Calculated results with some random noise added

approximate HSE06 hybrid DFT gives Si-site vanadium next to Si-site Sc in 4H-SiC a transition level ε(-/2-) measured down from the CBM of 0.46 eV.